Estimates, from a fitted model

For each compound: ML-estimated melting point [K]; ML-estimated heat conductivity [W/(cm K)]; ML-estimated linear thermal expansion coefficient [10⁻⁶/K]; ML-estimated average volume per atom [Å³]
CdSeWO6 is 1066 0.017 14 13.78
VCl5 is 319 0.013 31 26.2
ordered RbI0.5Br0.5 is 913 0.018 40 44.9
RbSb3W3Cl30 is 420 0.0071 30 28.4
holmium zirconium oxide (Ho2Zr2O7) (Fd-3m) is 2548 0.019 9 13.06
LuTi3PH2O11 is 1336 0.018 7.7 10.94
Na8TiO6 (R-3) is 1257 0.028 23 13.44
TaTi2 is 1874 0.13 7.4 17.63